Machine-learning estimates, not calculations

tetragonal ZrH$_{2}$(101)/bcc Cr(100) / surrogate r²SCAN+rVV10 / ideal work of separation 2.6 J m⁻²
P63/mcm Y5Si3(0001) on R-3m KDyS2(0001) / surrogate r²SCAN+rVV10 (remark: this method failed a lab check: work of separation) / ideal work of separation 1.16 J m⁻²
Ca(111)/Zr-terminated aluminium diboride-structured ZrB$_{2}$(0001) / surrogate r²SCAN+rVV10 (remark: this method has passed no lab check, and failed one on pairs that react) / ideal work of separation 2.17 J m⁻²
hexagonal PtSn(10-11)/rhombohedral MgAl$_{2}$Se$_{4}$(0001) / surrogate r²SCAN+rVV10 (remark: this method failed a lab check: work of separation) / ideal work of separation 0.58 J m⁻²